| Compound | Theory | Remark | Unrelaxed W_sep [J/m²] |
|---|---|---|---|
| Pb3Sr on amorphous ZrO2 | ML-r2SCAN | a learned potential made the glass | 1.44 |
| crystalline Ta3Ru on amorphous Al2O3 with 2 O/nm² between them | ML-r2SCAN | a learned potential made the glass | 2.70 |
| amorphous Al2O3 with an IrAl overlayer | ML-r2SCAN | a learned potential made the glass | 2.10 |
| crystalline CuPt on amorphous SiO2 | ML-r2SCAN | a learned potential made the glass | 0.43 |
| amorphous HfSiO4 with a crystalline Ta3YN4 overlayer | ML-r2SCAN | a learned potential made the glass | 1.22 |
| amorphous ZrO2 with a Bi3Co overlayer, with 4.5 interfacial O atoms per nm² | ML-r2SCAN | a learned potential made the glass | 1.87 |
| BeHf on amorphous HfSiO4 | ML-r2SCAN | a learned potential made the glass | 2.93 |
| amorphous HfO2 with a largely disordered MgNi overlayer | ML-r2SCAN | a learned potential made the glass | 3.07 |
| amorphous HfO2 with a La3Mg overlayer | ML-r2SCAN | a learned potential made the glass | 2.93 |
| amorphous SiO2 with a largely disordered Pb3Ti overlayer | ML-r2SCAN | a learned potential made the glass | 0.20 |
| amorphous HfO2 with a crystalline Zr3TiN4 overlayer | ML-r2SCAN | a learned potential made the glass | 2.15 |
| Mo3Nb on amorphous HfO2 | ML-r2SCAN | a learned potential made the glass | 2.79 |
| amorphous Al2O3 with a crystalline Ti3Mo overlayer, with 7 interfacial O atoms per nm² | ML-r2SCAN | a learned potential made the glass | 2.25 |
| amorphous HfO2 with a Zr3W overlayer | ML-r2SCAN | a learned potential made the glass | 3.54 |
| amorphous HfO2 with a Ru3Mo overlayer | ML-r2SCAN | a learned potential made the glass | 2.21 |
| amorphous ZrO2 with a crystalline MoAlC2 overlayer, with 2 interfacial O atoms per nm² | ML-r2SCAN | a learned potential made the glass | 3.47 |
| amorphous HfSiO4 with a crystalline ZrC overlayer, with 2 interfacial O atoms per nm² | ML-r2SCAN | a learned potential made the glass | 2.41 |
| amorphous ZrO2 with a MnTi overlayer | ML-r2SCAN | a learned potential made the glass | 3.98 |
| amorphous HfSiO4 with an Ir3Al overlayer, with 2 interfacial O atoms per nm² | ML-r2SCAN | a learned potential made the glass | 1.56 |
| amorphous HfSiO4 with a crystalline Ti3YN4 overlayer | ML-r2SCAN | a learned potential made the glass | 1.31 |
| amorphous ZrO2 with a Cu3Co overlayer | ML-r2SCAN | a learned potential made the glass | 1.30 |
| amorphous ZrO2 with a Nb3Tl overlayer, with 4.5 interfacial O atoms per nm² | ML-r2SCAN | a learned potential made the glass | 2.87 |
| crystalline Zr3AlN4 on amorphous ZrO2 | ML-r2SCAN | a learned potential made the glass | 2.69 |
| PdLu on amorphous Al2O3 | ML-r2SCAN | a learned potential made the glass | 2.60 |